Properties predicted by machine learning for known or invented materials

Zn2HfO4 (zinc hafnium oxide) [R-3m]
functional: ML-r²SCAN+U and HSE06
static dielectric constant κ: 14.7

Mg3B6C10 [I41md]
functional: ML-hybrid DFT (HSE06)
predicted band-gap energy: 1.00 eV